# Output of a DFT surrogate (not simulated directly)

| formula | symmetry | case | theory | remark | result |
|---|---|---|---|---|---|
| NaLiV2Mo2O12 | R3 | - | ML-r²SCAN+rVV10 | - | hole effective mass m_p* 4.8 mₑ |
| a-Al14Ta13.3Si8.6O49.3N14.7 | - | - | ML-r²SCAN | a learned potential made the glass | predicted E_g (with band tails) 2.81 eV |
| VN(100)/1L MoS2 contact | - | - | ML-r²SCAN+rVV10 | - | ideal work of separation (unrelaxed) 0.68 J/m2 |
| a-Mg-Ti-Zr-O (cation ratio Mg:Ti:Zr = 57:24:19) | - | - | ML-r²SCAN | a learned potential made the glass | static k value 17.4 |
| ZnTl2SnAs4 | I-4 | - | ML-r²SCAN+rVV10 | - | formation energy per atom -0.10 eV atom⁻¹ |
| fergusonite DyNbO4(010) surface | - | - | ML-RPBE | - | adsorption energy of COOH calculated with the RPBE functional 0.81 eV |
| YGeTeAs2NO13 | No. 82 | - | ML-HSE | - | predicted E_g 4.17 eV |
| ScPd3(110) on top of BaF2(110) | - | - | ML-r²SCAN+rVV10 with HSE06 band edges | this method failed a lab check | n-type Schottky barrier height 1.90 eV |
| Sc4Cu3Sn intermetallic | No. 47 | - | ML-r²SCAN | - | ħω_p 3.72 eV |
| chromium tungsten gold oxide Cr2WAu2O12 | No. 60 | - | ML-HSE | - | predicted E_g 3.01 eV |
| indium sulfide In9S10 | No. 164 | (10-12) slab | ML-r²SCAN | - | work function φ 4.71 eV |
| BaSnO3/LaLuO3 interface, strained to KTaO3 (001) | - | - | an ML model of a dielectric-dependent hybrid + spin-orbit coupling | this method failed a lab check | conduction band offset (LaLuO3 relative to BaSnO3) 3.95 eV |